Calculated results with some random noise added

formula	case	method	remark	(+1/-1) defect level above the top of the valence band [eV]
monoclinic HfO₂	sulfur-yttrium pair (S_O–Y_Hf)	approximate HSE06 hybrid DFT	a level of S_O–Y_Hf may be missing	1.76